Approximate values from a learned model for possibly hypothetical materials.

According to ML-r²SCAN+U, PoO2 (Fm-3m) has a mean linear thermal expansion at 300 K of 14 ppm/K.
According to ML-r²SCAN+U, Sr2MnPb2O7 (P-42_1m) has a mean linear thermal expansion at 300 K of 10 ppm/K.